Estimates for ideal, clean interfaces

Calculations on NdTe(100) with a LaNi<sub>2</sub>(111) overlayer with estimated r2SCAN+rVV10 yield a work of separation of 1.44 J/m². With estimated r2SCAN+rVV10, we obtain for Pt(001) bonded to SrMoO<sub>3</sub>(110) (cubic perovskite type) (remark: this method has passed no lab check, and failed one on pairs that react) a work of separation of 2.28 J/m². With estimated r2SCAN+rVV10, we obtain for ZnAl<sub>2</sub>S<sub>4</sub>(110) with an Y<sub>2</sub>BiO<sub>2</sub>(101) overlayer (remark: this method failed a lab check: work of separation) a work of separation of 1.27 J/m². Calculations on Ag<sub>2</sub>SO<sub>4</sub>(001) with a SrMg<sub>2</sub>As<sub>2</sub>(0001) overlayer with estimated r2SCAN+rVV10 yield a work of separation of 1.36 J/m².